Surrogate-model predictions

Task: estimate the ML-HSE06 result for Mg on Ga's site next to Si on N's site in wurtzite GaN in P63mc.
Answer: fixed-charge binding energy (q = +5) 3.71 eV